These calculated values have been blurred a little, so none is exact.

The short answer is that the approximate DFT-HSE06 pair binding energy (neutral defects, > 0 is attractive) for a B-for-Si substitution neighboring a C-for-N substitution in beta-Si3N4 is about 0.96 eV.
Within approximate PBE0, the E(3+/2+) - E_VBM for a C-for-Al substitution in α-Al2O3 (No. 167) comes to about 0.56 eV.
For InAs/ZnTe, pseudomorphic on InAs(110), the valence band offset (first layer relative to the second layer) expected from approximate HSE06 with spin–orbit coupling is 0.14 eV.
Going by approximate DFT-r2SCAN, the band offset shift (In0.5Al0.5As − In0.5Ga0.5As) for an interfacial B impurity occupying the Al, Ga or In site in the In0.5Al0.5As-on-In0.5Ga0.5As(001) heterostructure (1.44 x 10^14 cm^-2) should be 0.0 eV.
Method: approximate DFT-r2SCAN; property: energy of segregation per defect; structure: W Σ3(112) GB + P (interstitial, site 1); value: about -0.55 eV.
